Machine-learning estimates, not calculations

hexagonal BeO (11-20)/cubic RbCaF3 (110) | ML-predicted r²SCAN+rVV10 | work of separation W_sep 0.92 J m-2
C40 TaGe2 (10-10)/antifluorite Rh2P (110) | ML-predicted r²SCAN+rVV10 | work of separation W_sep 3.09 J m-2
F-43m AlAs(100) on Pm-3m SrTiO3(100) | ML-predicted r²SCAN+rVV10 | work of separation W_sep 1.88 J m-2
L12 CuAu3 (100)/tetragonal MoO2 (001) | ML-predicted r²SCAN+rVV10 | work of separation W_sep 1.58 J m-2
TaN (10-10) (P-6m2)/cubic GaSb (110) | ML-predicted r²SCAN+rVV10 (remark: this method failed a lab check: work of separation) | work of separation W_sep 0.68 J m-2
zinc-blende BeTe (100)/cubic Rb2S (110) | ML-predicted r²SCAN+rVV10 | work of separation W_sep 0.94 J m-2
D03 LaMg3 (100)/cubic SrTl (100) | ML-predicted r²SCAN+rVV10 | work of separation W_sep 1.81 J m-2
hexagonal BaAg5 (0001)/cubic YPt3 (110) | ML-predicted r²SCAN+rVV10 | work of separation W_sep 3.03 J m-2
V(110) on TiAl-ended Ti3AlC(001) (antiperovskite structure) | ML-predicted r²SCAN+rVV10 (remark: this method has passed no lab check, and failed one on pairs that react) | work of separation W_sep 3.87 J m-2
B2 TiRe (110)/tetragonal AgInSe2 (110) | ML-predicted r²SCAN+rVV10 (remark: this method failed a lab check: work of separation) | work of separation W_sep 2.43 J m-2
rhombohedral Zr3O (0001)/hexagonal Sr (0001) | ML-predicted r²SCAN+rVV10 | work of separation W_sep 1.77 J m-2
Imm2 Cu2GeTe3(101) on Pmmn CrSBr(001) | ML-predicted r²SCAN+rVV10 (remark: this method failed a lab check: work of separation) | work of separation W_sep 0.23 J m-2
rock-salt CdO (100)/cubic PbTe (100) | ML-predicted r²SCAN+rVV10 | work of separation W_sep 0.72 J m-2
rhombohedral Bi3Se4 (0001)/tetragonal TiAl (101) | ML-predicted r²SCAN+rVV10 | work of separation W_sep 2.08 J m-2
hexagonal Ti2AlC (0001)/cubic Ar (111) | ML-predicted r²SCAN+rVV10 (remark: this method failed a lab check: work of separation) | work of separation W_sep 0.17 J m-2
cubic Fe (111)/cubic LaRh2 (111) | ML-predicted r²SCAN+rVV10 | work of separation W_sep 2.77 J m-2
hexagonal HfB2 (10-11)/fluorite-type PrH2 (110) | ML-predicted r²SCAN+rVV10 | work of separation W_sep 1.7 J m-2
rock-salt NdTe (100)/tetragonal BaS3 (001) | ML-predicted r²SCAN+rVV10 (remark: this method failed a lab check: work of separation) | work of separation W_sep 1.13 J m-2
Fm-3m InTe(110) on Pnma TiSi(110) | ML-predicted r²SCAN+rVV10 | work of separation W_sep 1.25 J m-2
tetragonal Sr2Nb5O9 (001)/orthorhombic FeB (110) | ML-predicted r²SCAN+rVV10 | work of separation W_sep 1.67 J m-2
trigonal Ti3O (0001)/CaCu5-type ThIr5 (11-21) | ML-predicted r²SCAN+rVV10 | work of separation W_sep 5.75 J m-2
orthorhombic SrZnO2 (100)/cubic Mg2Ge (110) | ML-predicted r²SCAN+rVV10 | work of separation W_sep 1 J m-2
cubic LaSb (100)/cubic BaSe (100) | ML-predicted r²SCAN+rVV10 (remark: this method failed a lab check: work of separation) | work of separation W_sep 1 J m-2
fcc Ag (100)/rhombohedral Ti8C5 (01-12) | ML-predicted r²SCAN+rVV10 | work of separation W_sep 2.08 J m-2
pyrochlore Bi2Ir2O7 (110)/cubic BaF2 (110) | ML-predicted r²SCAN+rVV10 (remark: this method failed a lab check: work of separation) | work of separation W_sep 0.78 J m-2
perovskite Ti3AlC (100)/orthorhombic Hf3AlN (021) | ML-predicted r²SCAN+rVV10 | work of separation W_sep 3.86 J m-2
cubic MgAu (110)/hexagonal Hf5Si3 (10-11) | ML-predicted r²SCAN+rVV10 | work of separation W_sep 2.34 J m-2
cubic LaMg (100)/hexagonal SrPd5 (0001) | ML-predicted r²SCAN+rVV10 | work of separation W_sep 3.85 J m-2
cubic NbO (110)/tetragonal Mo3B2 (201) | ML-predicted r²SCAN+rVV10 | work of separation W_sep 3.28 J m-2
tetragonal Sn (110)/cubic YMg (111) | ML-predicted r²SCAN+rVV10 | work of separation W_sep 2.56 J m-2
tetragonal PaAs2 (001)/cubic LaTe (100) | ML-predicted r²SCAN+rVV10 | work of separation W_sep 1.09 J m-2
hexagonal TaB2 (0001)/orthorhombic BaCO3 (100) | ML-predicted r²SCAN+rVV10 (remark: this method failed a lab check: work of separation) | work of separation W_sep 1.26 J m-2